# A fitted model's guesses for materials that may not exist

single-layer MoSi₂N₄/As (01-12) interface | ML-r2SCAN+rVV10 | work of adhesion W_adh for rigid separation 0.32 J/m²
ZrNBr (space group R-3m), Al on Zr's site | ML-HSE06 hybrid DFT (remark: further charges may be stable) | (0/−) CTL above the VBM 0.36 eV
Re on Si(110) | ML-r2SCAN with HSE06 band edges (remark: this method failed a lab check) | Schottky barrier height for electrons 0.46 eV
triclinic Al₈Na₇KO₁₆ (space group P1) | ML-r2SCANh | estimated E_gap 4.98 eV